Estimates for ideal, clean interfaces

According to surrogate r2SCAN+rVV10, a hexagonal Nb3Se4(10-10)/hexagonal ZnO(10-10) stack (remark: this method failed a lab check: work of separation) has an interface separation energy of 1.25 J m⁻².
According to surrogate r2SCAN+rVV10, a cubic YbHg(111)/hexagonal PbI2(0001) stack (remark: this method failed a lab check: work of separation) has an interface separation energy of 0.76 J m⁻².
At the surrogate r2SCAN+rVV10 level, a hexagonal AuSn(10-11)/trigonal La2O2S(0001) stack (remark: this method failed a lab check: work of separation) shows an interface separation energy of 0.66 J m⁻².
At the surrogate r2SCAN+rVV10 level, I4/m Nb5Se4(110) on P213 RhSi(110) shows an interface separation energy of 1.33 J m⁻².
According to surrogate r2SCAN+rVV10, a hexagonal TaSi2(10-10)/fcc Al(100) stack has an interface separation energy of 2.77 J m⁻².
At the surrogate r2SCAN+rVV10 level, a fcc Au(110)/rhombohedral SbI3(10-11) stack (remark: this method failed a lab check: work of separation) shows an interface separation energy of 0.87 J m⁻².
At the surrogate r2SCAN+rVV10 level, a cubic Nb3Pt(111)/orthorhombic AlGaN2(100) [wurtzite (11-20)] stack (remark: this method failed a lab check: work of separation) shows an interface separation energy of 3.33 J m⁻².
At the surrogate r2SCAN+rVV10 level, an orthorhombic YCuS2(100)/orthorhombic AgCu2PS4(010) stack shows an interface separation energy of 0.65 J m⁻².
According to surrogate r2SCAN+rVV10, Im-3m Ir3Ge7(110) on Pnnm In4Te3(010) (remark: this method failed a lab check: work of separation) has an interface separation energy of 0.84 J m⁻².
According to surrogate r2SCAN+rVV10, a cubic Fe3O4(100)/cubic GaSb(100) stack (remark: this method failed a lab check: work of separation) has an interface separation energy of 1.24 J m⁻².
According to surrogate r2SCAN+rVV10, a cubic SrMg(100)/hexagonal LaSeF(10-14) stack (remark: this method failed a lab check: work of separation) has an interface separation energy of 1.28 J m⁻².
According to surrogate r2SCAN+rVV10, Im-3m Nb(100) on Pm-3m HfRu(100) has an interface separation energy of 6.61 J m⁻².
According to surrogate r2SCAN+rVV10, R-3m Sb2Te2Se(0001) on F-43m BP(111)B has an interface separation energy of 0.36 J m⁻².
According to surrogate r2SCAN+rVV10, Pt(001) in contact with HfSi2(111) (remark: this method has passed no lab check, and failed one on pairs that react) has a work of interfacial separation per unit area of 4.69 J m⁻².
According to surrogate r2SCAN+rVV10, Im-3m Ta(110) on P63/mmc SrIn2P2(10-10) (remark: this method failed a lab check: work of separation) has an interface separation energy of 2.14 J m⁻².
According to surrogate r2SCAN+rVV10, a bcc Mo(100)/orthorhombic BaPd(010) stack has an interface separation energy of 2.15 J m⁻².
According to surrogate r2SCAN+rVV10, a hcp Os(10-11)/hexagonal NbAu2(11-20) stack has an interface separation energy of 4.94 J m⁻².
At the surrogate r2SCAN+rVV10 level, an orthorhombic Ca2SiO4(100)/rhombohedral CuAlO2(01-12) stack shows an interface separation energy of 0.72 J m⁻².
According to surrogate r2SCAN+rVV10, an orthorhombic MoP2(021)/WC-type MoP(0001) stack has an interface separation energy of 4.13 J m⁻².
According to surrogate r2SCAN+rVV10, a tetragonal Ba2Nb5O9(001)/tetragonal Hf2Si(001) stack has an interface separation energy of 2.89 J m⁻².
According to surrogate r2SCAN+rVV10, R-3m TlBiS2(0001) on Pnma MoO3(100) has an interface separation energy of 0.38 J m⁻².
According to surrogate r2SCAN+rVV10, a cubic LaTe(100)/rhombohedral Ni3C(10-14) stack has an interface separation energy of 2.47 J m⁻².
At the surrogate r2SCAN+rVV10 level, a marcasite-type OsSb2(101)/hexagonal InGaO3(10-12) stack shows an interface separation energy of 1.54 J m⁻².
At the surrogate r2SCAN+rVV10 level, a hexagonal Ti3Se4(10-10)/cubic TmAu(110) stack shows an interface separation energy of 1.94 J m⁻².
At the surrogate r2SCAN+rVV10 level, C2/m NbSb2(001) on I-42d SiO2(110) (remark: this method failed a lab check: work of separation) shows an interface separation energy of 1.87 J m⁻².
At the surrogate r2SCAN+rVV10 level, Fm-3m TiN(100) on Cmcm BaCu4S3(010) (remark: this method failed a lab check: work of separation) shows an interface separation energy of 0.59 J m⁻².
At the surrogate r2SCAN+rVV10 level, a CsCl-type PrHg(110)/cubic Gd2O3(110) stack (remark: this method failed a lab check: work of separation) shows an interface separation energy of 1.76 J m⁻².
According to surrogate r2SCAN+rVV10, a cubic Sc2O3(100)/cubic PbTe(100) stack has an interface separation energy of 0.96 J m⁻².
According to surrogate r2SCAN+rVV10, a trigonal GeO2(10-11)/tetragonal RbAlF4(001) stack has an interface separation energy of 0.19 J m⁻².
According to surrogate r2SCAN+rVV10, Pbcn W2C(010) on P41212 SiO2(100) (remark: this method failed a lab check: work of separation) has an interface separation energy of 3.04 J m⁻².
According to surrogate r2SCAN+rVV10, a cubic KMgF3(100)/cubic Si(110) stack has an interface separation energy of 0.33 J m⁻².
According to surrogate r2SCAN+rVV10, a hexagonal LaCu2(10-11)/CsCl-type SmRh(110) stack has an interface separation energy of 2.29 J m⁻².